amorphous InAlSiOx (In:Al:Si = 44:31:25) by ML-r2SCAN+rVV10 (remark: a learned potential made the glass) → Young's modulus 103 GPa
BaBiSe2F (No. 129), (1 0 2) face by ML-r2SCAN+rVV10 → ionization potential 4.68 eV
Li6CaO4 (No. 15), (3 1 -2) face by ML-DFT-r2SCAN → ionization potential 4.02 eV
strontium fluoride (SrF2) (No. 225), lithium substituting for strontium (LiSr) by ML-DFT-HSE06 (remark: further charges may be stable) → transition level above valence band (0/-1) 1.36 eV
amorphous HfAlScOx (Hf:Al:Sc = 56:27:17) by ML-r2SCAN+rVV10 (remark: a learned potential made the glass) → formation energy -3.63 eV/atom
Ba(110) on B-ended TiB2(0001) (aluminium diboride structure) by ML-r2SCAN+rVV10 (remark: this method failed a lab check) → work of separation 3.16 J/m²
iron orthosilicate (Fe2SiO4) (No. 148), temperature: 300 K by ML-r2SCAN+U → isotopically pure lattice thermal conductivity 9.7 W/(m K)
amorphous As–Sb–Se (17 at.% As, 3 at.% Sb and 80 at.% Se) by an ML model of a learned potential → density 4.26 g/cm³
amorphous hafnium boron oxide (B/(Hf+B) = 0.13) by ML-r2SCAN+rVV10 (remark: a learned potential made the glass) → Young's modulus 142 GPa
LaPt4Ge (No. 65), (1 1 0) face by ML-RPBE → adsorption energy of OH by RPBE -0.84 eV
CaTh4N4 (No. 10) by ML-DFT-r2SCAN → plasma frequency 3.48 eV
Ba3Mg4Zn2Sn (No. 123) by ML-DFT-r2SCAN → plasma frequency 3.19 eV